Estimated by a model fitted to DFT

film of Hf₅Al₃N (101̄0) [P6₃/mcm] on Pt₂Si (112) [I4/mmm]
functional: ML-predicted r2SCAN+rVV10
work of separation W_sep: 3.86 J m⁻²

film of ZrTe (101̄0) [P6̄m2] on La₄Ti₃O₁₂ (101̄4) [R3̄]
functional: ML-predicted r2SCAN+rVV10
remark: this method failed a lab check: work of separation
work of separation W_sep: 0.4 J m⁻²

film of LiTl (100) [Pm3̄m] on PtP₂ (110) [Pa3̄]
functional: ML-predicted r2SCAN+rVV10
remark: this method failed a lab check: work of separation
work of separation W_sep: 1.91 J m⁻²

Hf (0001)/W-terminated WC (0001) interface
functional: ML-predicted r2SCAN+rVV10
remark: this method has passed no lab check, and failed one on pairs that react
work of separation W_sep: 4.66 J m⁻²